Machine-learning estimates, not calculations

| Formula | Method | Remark | Work of separation [J/m2] |
|---|---|---|---|
| Fm-3m MgSe(100) on I-42d ZnGeP2(100) | ML-r2SCAN+rVV10 | - | 0.7 |
| monoclinic InTaO₄(010) covered by orthorhombic Nb₃B₄(001) | ML-r2SCAN+rVV10 | this method failed a lab check: work of separation | 3.04 |
| monoclinic HfTe₃(001) covered by tetragonal TaTe₄(100) | ML-r2SCAN+rVV10 | - | 0.3 |
| Pnnm NiSb2(010) on P42/m PdS(110) | ML-r2SCAN+rVV10 | this method failed a lab check: work of separation | 1.04 |
| cubic CoGa(110) covered by tetragonal Nb₃Si₂(100) | ML-r2SCAN+rVV10 | - | 3.35 |
| F-43m GaAs(111)B on F-43m InP(111)A | ML-r2SCAN+rVV10 | - | 2.23 |
| cubic CaTe(100) covered by cubic TiN(100) | ML-r2SCAN+rVV10 | this method failed a lab check: work of separation | 0.49 |
| rhombohedral RbLaS₂(10-14) covered by tetragonal MoB(001) | ML-r2SCAN+rVV10 | this method failed a lab check: work of separation | 1.08 |
| hexagonal NbB₂(0001) covered by trigonal Ag₂F(01-11) | ML-r2SCAN+rVV10 | - | 3.23 |
| Pm-3m FeNi3(100) on I-42d MgGeP2(001) | ML-r2SCAN+rVV10 | this method failed a lab check: work of separation | 3.3 |
| tetragonal NaMgAs(001) covered by β-DyH₂(111) | ML-r2SCAN+rVV10 | this method failed a lab check: work of separation | 0.46 |
| cubic TiPtGe(100) covered by tetragonal MnPd(001) | ML-r2SCAN+rVV10 | this method failed a lab check: work of separation | 2.9 |
| orthorhombic LaScO₃(001) covered by rhombohedral NaInSe₂(11-20) | ML-r2SCAN+rVV10 | - | 1.4 |
| tetragonal CoPt(001) covered by hexagonal Hf(10-11) | ML-r2SCAN+rVV10 | - | 5.25 |
| 3C-Ag(111) covered by cubic YB₁₂(111) | ML-r2SCAN+rVV10 | - | 2.28 |
| orthorhombic In₄Te₃(010) covered by hexagonal C(0001) | ML-r2SCAN+rVV10 | this method failed a lab check: work of separation | 0.22 |
| hexagonal PbI₂(0001) covered by 3C-Ag(111) | ML-r2SCAN+rVV10 | this method failed a lab check: work of separation | 0.39 |
| Ir(111)–NiSi₂(110) interface | ML-r2SCAN+rVV10 | this method has passed no lab check, and failed one on pairs that react | 4.28 |
| cubic PtP₂(110) covered by cubic CoAl(110) | ML-r2SCAN+rVV10 | this method failed a lab check: work of separation | 3.17 |
| hexagonal MgTe(11-20) covered by cubic SrTiO₃(100) | ML-r2SCAN+rVV10 | - | 0.81 |
| R-3 Mo3Te4(10-11) on R-3m B(01-12) | ML-r2SCAN+rVV10 | this method failed a lab check: work of separation | 1.84 |
| tetragonal Ba₃SiO₅(112) covered by monoclinic AlNbO₄(110) | ML-r2SCAN+rVV10 | - | 1.06 |
| La(111)–Ta-ended tungsten carbide-structured TaN(10−11) interface | ML-r2SCAN+rVV10 | this method has passed no lab check, and failed one on pairs that react | 2.95 |
| P-1 Nb2Se9(001) on C2/m Ga2O3(100) | ML-r2SCAN+rVV10 | - | 0.21 |